Estimated by a model fitted to DFT

When a pair made of tellurium substituting for carbon and yttrium substituting for carbon in 4H-SiC is calculated with estimated HSE, the E_bind (neutral defects, isolated defects minus complex) is 1.33 eV.
When a pair made of sodium substituting for hafnium and sodium substituting for hafnium in monoclinic HfO2 is calculated with ML-estimated HSE (remark: shallow levels aren't counted), the transition level ε(+1/0) measured from the VBM is 0.42 eV.
When Zn on Si's site next to a vacancy of O in α-quartz SiO2 (P3221) is calculated with ML-estimated HSE (remark: shallow levels aren't counted), the transition level ε(+1/0) measured from the VBM is 1.65 eV.
We ran surrogate HSE on a vacancy of Al next to interstitial Cr in α-Al2O3 (R-3c) and found that its E_bind (neutral defects, isolated defects minus complex) is 10.16 eV.
When a pair made of a zirconium vacancy and a copper interstitial defect in m-ZrO2 is calculated with ML-predicted HSE, the E_bind (V_Zr[-4] + Cu_i[+1] → (V_Zr-Cu_i)[-3], isolated defects minus complex) is 2.79 eV.
We ran ML-HSE on a pair made of a carbon interstitial defect and a chlorine interstitial defect in wurtzite GaN (P6_3mc) and found that its E_bind (C_i[0] + Cl_i[0] → (C_i-Cl_i)[0], isolated defects minus complex) is 1.57 eV.